Rough figures, taken from calculations and perturbed at random.

Checked the approximate r²SCAN+rVV10 with HSE06 band edges electron barrier for Cr(110) on layered boron nitride-type BN(0001) and got about 2.72 eV.
The binding energy (positive if they attract) (between neutral defects) for Ti on Hf's site next to interstitial O in monoclinic HfO2 (P21/c), according to approximate HSE06, is about 0.3 eV.
According to approximate HSE06, the binding energy (positive if they attract) (between neutral defects) for Ge on Si's site next to Ge on Si's site in α-quartz SiO2 (P3221) equals about -0.27 eV.
Entry for V_O-mediated C_O diffusion in BeO (P6₃mc, wurtzite, -2 charge state) (remark: At the highest saddle the closed shell isn't the lowest electronic state): approximate r2SCAN top of the highest hop in which the guest moves = about 5.42 eV.
The predicted hole barrier from the first layer into the second for In0.125Ga0.875Sb/In0.5Al0.5As0.4375Sb0.5625 on InP0.75Sb0.25(001), using approximate HSE06+SOC, is 0.67 eV.
Method: approximate r²SCAN+rVV10 with HSE06 band edges; property: conduction offset (film less substrate); structure: I4̄m2 KGa₃(112) on a Fm3̄m MgO(100) substrate; value: -2.64 eV.
Approximate r2SCAN metastable transition level above valence band (-2/-3) for a phosphorus–vacancy defect pair (PSi–VHf) in hafnon (HfSiO₄) (remark: P_Si–v_Hf can rearrange into a lower defect): about 1.3 eV.
Next is a beryllium–vacancy defect pair (BeGa–VIn) in CuAu-type In₀.₅Ga₀.₅As (long-range-ordered alloy) (remark: Be_Ga–v_In(-3) can rearrange into a lower defect; Be_Ga–v_In can rearrange into a lower defect; at or just beyond a band edge in HSE06), where approximate HSE06 puts the transition level above valence band (-2/-3) at about 0.49 eV.
The predicted binding energy (positive if they attract) (between neutral defects) for a hydrogen–nitrogen defect pair (Hᵢ–Nᵢ) in wurtzite AlN (P6₃mc), using approximate HSE06, is about 3.5 eV.
